# Properties predicted by machine learning for known or invented materials (not simulated directly)

| Formula | Symmetry | System | Method | Remark | E(0/-1) - E_VBM [eV] |
|---|---|---|---|---|---|
| ordered MgGe0.5Sn0.5P2 | I-4 | substitutional iron impurity at the germanium site (Fe_Ge) | ML-HSE06 | further charges may be stable | 0.4 |
| YCuTeS | P21/c | copper-site vacancy (V_Cu) | ML-DD-RSH-CAM | further charges may be stable | 0.0 |